a-Si0.8Nb0.2O2.1 in contact with Ge was studied in ML-r2SCAN with hybrid band edges (remark: a learned potential made the glass; this method failed a lab check), where its conduction band offset (barrier for electrons) equals 2.68 eV.

a-Nb0.7Si0.3O2.35 in contact with single-layer WSe2 was studied in ML-r2SCAN with hybrid band edges (remark: a learned potential made the glass; this method failed a lab check), where its conduction band offset (barrier for electrons) equals -0.34 eV.